crystal, method, remark, estimated E_g (Tauc) [eV]
amorphous Hf96Nb4 oxide, ML-r2SCAN with HSE06's shift, a learned potential made the glass; this method failed a lab check, 4.79
a-Si₂₀.₅Y₁₀.₈Al₄.₇O₆₄.₁, ML-r2SCAN with HSE06's shift, a learned potential made the glass; this method failed a lab check, 6.49
"amorphous gallium-tellurium-selenium (8 at.% Ga, 12 at.% Te and 80 at.% Se)", ML-r2SCAN with HSE06's shift, a learned potential made the glass; this method failed a lab check, 1.10
"amorphous germanium-silicon-antimony-tellurium (15 at.% Ge, 7 at.% Si, 40 at.% Sb and 38 at.% Te)", ML-r2SCAN with HSE06's shift, a learned potential made the glass; this method failed a lab check, 0.43
a-Al₂₆.₁Si₁₁.₈Hf₂.₉O₄₀.₂N₁₈.₉, ML-r2SCAN with HSE06's shift, a learned potential made the glass; this method failed a lab check, 4.80
"amorphous tungsten-germanium-tellurium-selenium (8 at.% W, 44 at.% Ge, 26 at.% Te and 22 at.% Se)", ML-r2SCAN with HSE06's shift, a learned potential made the glass; this method failed a lab check, 0.66
"amorphous germanium-tellurium-selenium (19 at.% Ge, 75 at.% Te and 6 at.% Se)", ML-r2SCAN with HSE06's shift, a learned potential made the glass; this method failed a lab check, 0.65
a-Si₂₄.₅Al₉.₇Ca₄.₇O₄₆.₄N₁₄.₇, ML-r2SCAN with HSE06's shift, a learned potential made the glass; this method failed a lab check, 5.66
a-Ga₁₅.₈Hf₁₁.₃Al₁₀.₆O₆₂.₃, ML-r2SCAN with HSE06's shift, a learned potential made the glass; this method failed a lab check, 4.80
"amorphous hafnium-phosphorus-selenium (52 at.% Hf, 26 at.% P and 22 at.% Se)", ML-r2SCAN with HSE06's shift, a learned potential made the glass; this method failed a lab check, 2.77
a-Al₁₅.₃Si₁₂.₅Nb₆.₉O₆₅.₃, ML-r2SCAN with HSE06's shift, a learned potential made the glass; this method failed a lab check, 4.60
"amorphous silver-tellurium-selenium (73 at.% Ag, 15 at.% Te and 12 at.% Se)", ML-r2SCAN with HSE06's shift, a learned potential made the glass; this method failed a lab check, 1.42
a-Ti₁₆Si₁₃.₁P₃.₆O₆₇.₃, ML-r2SCAN with HSE06's shift, a learned potential made the glass; this method failed a lab check, 4.45
amorphous Al30Si28B22W20 oxide, ML-r2SCAN with HSE06's shift, a learned potential made the glass; this method failed a lab check, 4.62
a-B₁₆.₂Si₁₃.₃Ti₆.₅O₆₄, ML-r2SCAN with HSE06's shift, a learned potential made the glass; this method failed a lab check, 4.94
amorphous Zr66Te34, ML-r2SCAN with HSE06's shift, a learned potential made the glass; this method failed a lab check, 2.42
amorphous Sc94Ni6 oxide, ML-r2SCAN with HSE06's shift, a learned potential made the glass; this method failed a lab check, 5.00
a-Zr₁₃.₂Ta₁₀.₇Si₇.₆O₆₈.₅, ML-r2SCAN with HSE06's shift, a learned potential made the glass; this method failed a lab check, 5.00
a-Si₂₅.₉Ca₁₃.₉O₄₉.₄N₁₀.₈, ML-r2SCAN with HSE06's shift, a learned potential made the glass; this method failed a lab check, 5.67
a-Ca₁₇.₂Si₁₄.₈Zr₇O₆₀.₉, ML-r2SCAN with HSE06's shift, a learned potential made the glass; this method failed a lab check, 5.75
a-Si₂₁.₈B₅.₅W₅.₂O₆₇.₅, ML-r2SCAN with HSE06's shift, a learned potential made the glass; this method failed a lab check, 4.90
a-Al₁₀.₆Zr₁₀.₆Nb₇.₃Ta₄.₆O₆₆.₉, ML-r2SCAN with HSE06's shift, a learned potential made the glass; this method failed a lab check, 4.48
amorphous Al33Ta30Hf19La18 oxide, ML-r2SCAN with HSE06's shift, a learned potential made the glass; this method failed a lab check, 5.09
amorphous Si59Al33Zn8 oxide, ML-r2SCAN with HSE06's shift, a learned potential made the glass; this method failed a lab check, 5.73
a-Si₂₇.₃P₃La₃O₆₆.₇, ML-r2SCAN with HSE06's shift, a learned potential made the glass; this method failed a lab check, 6.81
a-Si₂₃.₆Al₅.₄Ba₄.₇Y₂.₅O₆₃.₈, ML-r2SCAN with HSE06's shift, a learned potential made the glass; this method failed a lab check, 6.57
"amorphous arsenic-antimony-tellurium (12 at.% As, 66 at.% Sb and 22 at.% Te)", ML-r2SCAN with HSE06's shift, a learned potential made the glass; this method failed a lab check, 0.28
amorphous As36Ge24Se40, ML-r2SCAN with HSE06's shift, a learned potential made the glass; this method failed a lab check, 1.16
a-Ti₂₈.₃Mg₇.₅O₆₄.₂, ML-r2SCAN with HSE06's shift, a learned potential made the glass; this method failed a lab check, 4.11
amorphous S35Ge16Se25Si24, ML-r2SCAN with HSE06's shift, a learned potential made the glass; this method failed a lab check, 2.02
a-Hf₂₉.₈Zn₅.₃O₆₄.₉, ML-r2SCAN with HSE06's shift, a learned potential made the glass; this method failed a lab check, 5.30
glassy Si0.8Ti0.2O1.43N0.38, ML-r2SCAN with HSE06's shift, a learned potential made the glass; this method failed a lab check, 3.89